At the ML-r²SCAN+rVV10 level, the 1T-TaSe2–1L-MoSe2 interface shows a W_ad (unrelaxed) of 0.30 J/m².